Approximate values from a learned model for known or invented materials:

NaGaGeP2 (R3m), (01-12) surface / ML-r²SCAN+rVV10 / ionization energy: 4.09 eV
(011̄2) rhombohedral LaAgO₂ surface (R3̄m) / ML-r²SCAN / ionization energy: 4.80 eV
(101̄0) hexagonal KAlSiAs₂ surface (P6₃mc) / ML-r²SCAN / ionization energy: 3.51 eV
(110) orthorhombic PbSnSe₃ surface (Pnma) / ML-r²SCAN+rVV10 / ionization energy: 5.28 eV
(210) cubic Li₂SrMn₃O₈ surface (P2₁3) / ML-r²SCAN / ionization energy: 4.97 eV
(111) cubic Li₆MgSnHg₃Te₅ surface (Fm3̄m) / ML-r²SCAN+rVV10 / ionization energy: 4.32 eV
(101̄0) hexagonal SrCoOSe surface (P6₃mc) / ML-r²SCAN+rVV10 / ionization energy: 4.57 eV
(102) monoclinic Li₃Ca₃AlGa₂N₆ surface (P2₁/c) / ML-r²SCAN / ionization energy: 3.32 eV
(100) monoclinic Na₅TaWSe₈ surface (C2) / ML-r²SCAN+rVV10 / ionization energy: 5.30 eV
trigonal calcium metaantimonate (CaSb₂O₆) (P321), (303̄2) surface plane / ML-r²SCAN / ionization energy: 6.73 eV
Mg2ThMoO4(AsO4)(PO4) (I41md), (100) surface / ML-r²SCAN / ionization energy: 7.44 eV
HfSiO4 (Pmc21), (010) surface / ML-r²SCAN / ionization energy: 8.19 eV
(111̄) monoclinic PbGeO₄ surface (P2/c) / ML-r²SCAN / ionization energy: 7.53 eV
(11̄0) triclinic Ba₃Be₂Cu₂Sb₂S₉ surface (P1) / ML-r²SCAN+rVV10 / ionization energy: 4.60 eV
CaMgCd2S4 (Pc), (010) surface / ML-r²SCAN+rVV10 / ionization energy: 6.16 eV
(001) monoclinic NaIn(SeO₄)₂ surface (C2/m) / ML-r²SCAN / ionization energy: 6.78 eV
Ag2CuPTeSi3 (Pmn21), (010) surface / ML-r²SCAN / ionization energy: 4.42 eV
(010) orthorhombic CaZn₄O₅ surface (Cmc2₁) / ML-r²SCAN / ionization energy: 5.28 eV
(010) orthorhombic CsLi₂TlTiO₄ surface (Pbam) / ML-r²SCAN / ionization energy: 4.19 eV
(010) orthorhombic BaAg₂SiTe₄ surface (I222) / ML-r²SCAN / ionization energy: 4.95 eV
monoclinic iron mononitride (FeN) (C2/c), (311̄) surface plane / ML-r²SCAN / ionization energy: 4.59 eV
(011) orthorhombic Mg₂AsI surface (Pnma) / ML-r²SCAN+rVV10 / ionization energy: 5.08 eV
(001) tetragonal TiTaV₂O₉F surface (P4/n) / ML-r²SCAN+U+rVV10 / ionization energy: 9.01 eV
Ba(SCN)2 (C2/c), (100) surface / ML-r²SCAN / ionization energy: 6.76 eV